ML-r2SCAN gives orthorhombic SrNi2Zn3 (space group Cmcm, orthorhombic) an ω_p,min of 2.75 eV. ML-r2SCAN predicts that hexagonal CaNiCu4 (space group P-6m2, hexagonal) has an ω_p,min of 4.30 eV. ML-r2SCAN gives tetragonal YbPd4Ag8 (space group I4/mmm, tetragonal) an ω_p,min of 4.55 eV. ML-r2SCAN gives monoclinic Sc8Tl2Al (space group Cm, monoclinic) an ω_p,min of 1.00 eV. ML-r2SCAN gives rhombohedral Y3Pd2Al7 (space group R-3m, rhombohedral) an ω_p,min of 3.38 eV. ML-r2SCAN predicts that orthorhombic Nb3Al2CrGa4 (space group Cmmm, orthorhombic) has an ω_p,min of 2.19 eV. ML-r2SCAN predicts that monoclinic Sr2Cu2Al3 (space group C2/m, monoclinic) has an ω_p,min of 3.44 eV. ML-r2SCAN gives Y3Mg4Ni4 (space group Immm) an ω_p,min of 2.97 eV. ML-r2SCAN gives orthorhombic Ti4W3Zn (space group Pmmm, orthorhombic) an ω_p,min of 3.40 eV. ML-r2SCAN gives monoclinic Ca8IrGe2 (space group C2/m, monoclinic) an ω_p,min of 1.31 eV. ML-r2SCAN gives La2YPt3Au9 (space group I4mm) an ω_p,min of 3.12 eV. ML-r2SCAN gives orthorhombic TaSn5 (space group Pmma, orthorhombic) an ω_p,min of 2.68 eV. ML-r2SCAN predicts that Rh2GaZn3 (space group Cmmm) has an ω_p,min of 4.07 eV. ML-r2SCAN predicts that RhPdGe (space group Pnma) has an ω_p,min of 3.04 eV. ML-r2SCAN gives orthorhombic Mg2Ni9Sb3Pt4 (space group Cmce, orthorhombic) an ω_p,min of 2.31 eV. ML-r2SCAN gives monoclinic HoV5C6 (space group C2/m, monoclinic) an ω_p,min of 2.67 eV.